Rough figures, taken from calculations and perturbed at random

approximate HSE gives the vacancy–Ti complex (V(Hf)–Ti(Hf)) in orthorhombic hafnium dioxide (space group Pca21, no. 29) (remark: Ti_Hf–v_Hf(-5) may not be converged; Ti_Hf–v_Hf can rearrange into a lower defect; v_Hf(-4) may not be converged; v_Hf can rearrange into a lower defect) a binding energy Eb (Ti(Hf)^{1-} + V(Hf)^{4-} ⇌ (Ti(Hf)–V(Hf))^{5-}, positive if bound) of -0.65 eV.